Machine-learning estimates for known or invented materials:

compound	symmetry	functional	result
tetragonal copper ferrite	No. 88	ML-DFT-HSE06	high-frequency dielectric constant 5.75
La2Co3Ru	Cm	ML-DFT-r2SCAN	ωp 2.13 eV